Surrogate-model predictions

{"compound": "monoclinic Ga2O3", "system": "Te occupying one O site and C substituting for Ga on neighbouring sites", "method": "surrogate HSE06", "pair binding energy for a Fermi level at the conduction band's bottom [eV]": 1.47}
{"compound": "bixbyite Y2O3", "system": "Ba-on-Y substitution paired with Ni substituting for Y at nearest-neighbour distance", "method": "ML-estimated HSE06", "neutral binding energy [eV]": 1.05}